# Learned estimates of DFT results for known or invented materials

[ML-r2SCAN with HSE06's shift] amorphous In92Si8 oxynitride with 12% N (remark: a learned potential made the glass; this method failed a lab check): estimated Tauc gap = 2.0 eV
[an ML model of a dielectric-dependent hybrid with spin–orbit coupling] β-AlGaO₃/β-Al₀.₅In₀.₂₅Ga₁.₂₅O₃ on a (−201) β-AlGaO₃ substrate (remark: this method failed a lab check): CBO (second layer − the first layer) = -0.7 eV
[ML-hybrid DFT (HSE06)] ZrCo₆As₄ (space group P-6m2, hexagonal): estimated energy band gap = 0.0 eV
[ML-r2SCAN+rVV10] Li(110) on Ti-ended Ti2SnC(0001) (211 MAX structure) (remark: this method failed a lab check): reversible work per unit area to separate the interface into two free surfaces = 2.2 J/m2
[ML-hybrid DFT (HSE06)] Rb₂Ca₂Mg₂TlF₁₁ (space group I4/mmm, tetragonal): estimated energy band gap = 6.6 eV
[ML-DFT (r2SCAN)] SrHfS3 (space group Pmc21), (010) surface: ionization potential = 6.1 eV
[ML-r2SCAN+rVV10 with HSE06 band edges] P6/mmm YSi2(11-20) on Fm-3m RbCl(100), fit 2 (remark: this method failed a lab check): n-SBH = 1.8 eV
[an ML model of a learned potential] amorphous Si₂₉.₂Ti₅.₉Al₁.₈O₄₃.₅N₁₉.₆: ρ_mass = 2.7 g/cc
[ML-DFT (r2SCAN)] CuAl₃ (space group Pm-3m, cubic), (111) face: γ_surf = 0.8 J/m2
[ML-DFT (r2SCAN)] W₃N on an a-ZrO₂ substrate (remark: a learned potential made the glass; this method failed a lab check): effective work function = 4.0 eV
[ML-r2SCAN on a learned potential's paths] Zn₃BeS₄ (space group I-42m, tetragonal), S vacancy migration, ion charge: -2, path: the easiest: Em = 1.7 eV
[ML-DFT (r2SCAN)] Cr on Si(001), with segregated Ca: specific interface energy γi = 1.0 J/m2
[ML-hybrid DFT (HSE06)] PtSnO4(CO2) (space group Pmn21): static dielectric constant ε0 = 9
[ML-DFT (r2SCAN)] GaSi4H3Se (space group P21), (10-1) surface, from the bulk band edges: ionization potential = 5.4 eV
[ML-r2SCAN with HSE06 band edges] Pd₂Si/4H-SiC (0001) contact (remark: this method failed a lab check): n-SBH = 1.6 eV
[ML-DFT (r2SCAN)] Mn₂TiO₆ (space group P4₂/mnm, tetragonal): bulk modulus K = 250 GPa